Machine-learning estimates, not calculations

compound & functional & remark & result \\
\hline
orthorhombic Co$_2$Si (001)/cubic GaN (110) interface & estimated r2SCAN+rVV10 & this method failed a lab check: work of separation & separation work 2.04 J/m^2 \\
hexagonal GaN (11-20)/tetragonal CaHCl (001) interface & estimated r2SCAN+rVV10 & - & separation work 0.92 J/m^2 \\
Au (111) bonded to Nb$_2$C (01−11) (anti-CdI2 structure) & estimated r2SCAN+rVV10 & this method has passed no lab check, and failed one on pairs that react & ideal work of separation (W$_{sep}$) 3 J/m^2 \\
P-3m1 Ni2In3(01-11) on Im-3m Li(100) & estimated r2SCAN+rVV10 & - & separation work 1.82 J/m^2 \\
monoclinic SrBi$_2$O$_4$ (100)/tetragonal PbTiO$_3$ (100) interface & estimated r2SCAN+rVV10 & - & separation work 0.65 J/m^2 \\
rhombohedral RbHoO$_2$ (0001)/cubic PbTiO$_3$ (100) interface & estimated r2SCAN+rVV10 & - & separation work 0.42 J/m^2 \\
hexagonal Pt$_2$B (0001)/tetragonal Ba$_2$Nb$_5$O$_9$ (001) interface & estimated r2SCAN+rVV10 & - & separation work 2.01 J/m^2 \\
hexagonal Ti (0001)/rhombohedral Bi$_4$Te$_3$ (10-14) interface & estimated r2SCAN+rVV10 & this method failed a lab check: work of separation & separation work 2.63 J/m^2 \\